Surrogate-model predictions for known or invented materials:

Cu(110) contact to 1L-PtS$_{2}$ / ML-r2SCAN+rVV10 / unrelaxed work of separation 1.43 J/m²
(013)-oriented YSiO$_{2}$N surface in #62 / ML-r2SCAN / ionization energy 5.66 eV